Surrogate-model predictions

ML-predicted r2SCAN+rVV10 gives tetragonal K₂MgH₄(001) covered by bcc Na(100) (remark: this method failed a lab check: work of separation) a work of separation of 0.27 J/m².

ML-predicted r2SCAN+rVV10 predicts that cubic LuNiSb(110) covered by hexagonal Zn(0001) (remark: this method failed a lab check: work of separation) has a work of separation of 1.63 J/m².

ML-predicted r2SCAN+rVV10 gives orthorhombic BaZnF₄(010) covered by cubic Sc₄C₃(110) a work of separation of 1.24 J/m².

ML-predicted r2SCAN+rVV10 gives orthorhombic FeP₂(101) covered by δ-ZnCl₂(010) a work of separation of 0.74 J/m².

ML-predicted r2SCAN+rVV10 predicts that TiAl(101) on Ga2O3(0001) (corundum structure) (remark: this method failed a lab check: a work of adhesion's change between two substrates) has a work of separation of 2.04 J/m².

ML-predicted r2SCAN+rVV10 gives CuAu(101) on HfN(110) (rock salt structure) (remark: this method has passed no lab check, and failed one on pairs that react) a work of separation of 3.03 J/m².

ML-predicted r2SCAN+rVV10 predicts that fcc Pd(111) covered by cubic Nb₃Ge(111) has a work of separation of 4.47 J/m².

ML-predicted r2SCAN+rVV10 predicts that orthorhombic YGe₃(010) covered by hcp Er(101̄0) has a work of separation of 3.36 J/m².

ML-predicted r2SCAN+rVV10 gives monoclinic PbTi₃O₇(100) covered by chalcopyrite AgAlTe₂(101) a work of separation of 0.38 J/m².

ML-predicted r2SCAN+rVV10 gives cubic SrO(100) covered by tetragonal Zr₃Si(100) (remark: this method failed a lab check: work of separation) a work of separation of 1.48 J/m².

ML-predicted r2SCAN+rVV10 predicts that P6422 TaSi2(10-10) on I4/mcm Mo5Si3(100) has a work of separation of 4.56 J/m².

ML-predicted r2SCAN+rVV10 gives rhombohedral CuAlO₂(112̄0) covered by AuCu3-type TmIn₃(111) (remark: this method failed a lab check: work of separation) a work of separation of 1.29 J/m².